Approximate values: calculated results with some random noise added.

Checked the approximate r2SCAN E<sub>m</sub> in the (0 0 1) plane for beryllium-vacancy-assisted migration of beryllium-site copper in wurtzite BeO (P6<sub>3</sub>mc, q = -2, unpaired electrons: 1) and got 2.11 eV.
With the approximate r²SCAN+rVV10 with HSE06 band edges functional, the CBO (BeO relative to GeTe) for a hexagonal BeO(11-20)/rhombohedral GeTe(11-20) junction works out to 5.92 eV.
The approximate r²SCAN+rVV10 with HSE06 band edges number for the VBO (MgF<sub>2</sub> relative to Ge<sub>2</sub>ON<sub>2</sub>) of a tetragonal MgF<sub>2</sub>(100)/orthorhombic Ge<sub>2</sub>ON<sub>2</sub>(110) junction is about -3.80 eV.
What does approximate r2SCAN give for the pairing energy for B<sub>C</sub><sup>-1</sup> + O<sub>C</sub><sup>+1</sup> → (B<sub>C</sub>-O<sub>C</sub>)<sup>0</sup> (positive means attraction) of B on C's site next to O on C's site in 4H-SiC (P63mc)? about 0.96 eV.
Within the approximate r2SCAN approximation, the E(impurity at interface) − E(impurity in bulk Si) for Li_i at the Si<sub>0.75</sub>Ge<sub>0.25</sub>/Si(110) heterointerface (2D concentration of 0.6×10¹⁴ atoms per cm²) (remark: the alloy is an ordered stand-in) takes the value about -0.06 eV.
For Bi substituting for As or P at the In<sub>0.5</sub>Al<sub>0.5</sub>As/InP(001) interface (2D concentration of 1.43×10¹⁴ atoms per cm²), the ΔE (substituting for P in InP atomic layer 2, relative to the main interface site) at the approximate r2SCAN level of theory is 0.03 eV.
The pairing energy for C<sub>B</sub><sup>+1</sup> + V<sub>N</sub><sup>+1</sup> → (C<sub>B</sub>-V<sub>N</sub>)<sup>+2</sup> (positive means attraction) for a complex of carbon at the boron position and a vacancy on the nitrogen sublattice (CB–VN) in hexagonal BN (remark: C_B–v_N can rearrange into a lower defect), according to approximate r2SCAN, is -1.22 eV.
The approximate HSE06 number for the interfacial segregation energy relative to bulk In<sub>0.5</sub>Al<sub>0.5</sub>As of substitutional Bi on the As site at the In<sub>0.5</sub>Al<sub>0.5</sub>As/In<sub>0.5</sub>Ga<sub>0.5</sub>As(001) interface (2D concentration of 1.44×10¹⁴ atoms per cm²) is -0.22 eV.
Evaluating the (+4/+3) transition level above the valence band for N on O's site next to Sr on Hf's site in monoclinic HfO2 (P21/c) (remark: the host may rearrange around N_O–Sr_Hf(+4); N_O–Sr_Hf(+4) may not be converged) with approximate HSE06 gives 0.07 eV.
With approximate HSE06+SOC, the CBO (In<sub>0.5625</sub>Al<sub>0.25</sub>Ga<sub>0.1875</sub>As<sub>0.8125</sub>P<sub>0.1875</sub> relative to InP) for InP/In0.5625Al0.25Ga0.1875As0.8125P0.1875 on InP(110) is 0.3 eV.
System: S in place of N at the interface of AlN on GaN(0001) (2.85×10¹⁴ per cm²); functional: approximate HSE06; interfacial segregation energy relative to bulk GaN: -0.03 eV.
Within the approximate r²SCAN (VASP, on a learned potential's structure, mesh ang: 32) approximation, the segregation energy normalised per defect for the Mo Σ3(111) GB with interstitial C at site 1 takes the value about -2.2 eV.
The table lists the approximate r2SCAN metastable (0/−1) acceptor level above the valence band for a complex of fluorine at the oxygen position and a vacancy on the titanium sublattice (FO–VTi) in rutile TiO<sub>2</sub> (P4<sub>2</sub>/mnm) (remark: sensitive to the host's soft mode; the host may rearrange around F_O–v_Ti(0); F_O–v_Ti can rearrange into a lower defect) as 0.22 eV.
With exchange and correlation described by approximate HSE06, the (+4/+3) transition level below the conduction band for C on O's site in HfZrO4 (Pc, an ordered alloy) (remark: the host may rearrange around C_O(+4)) is about 2.8 eV.
With approximate r²SCAN with HSE06 band edges, the hole Schottky barrier for the ZrB<sub>2</sub>/Si(001) interface (remark: this method failed its lab check) is about 0.33 eV.
